Surrogate-model predictions for real and hypothetical materials

## Na3Mg14In3Te18Se2 [P-1]
ML-r2SCAN+rVV10 results
hole mass: 1.5 m_e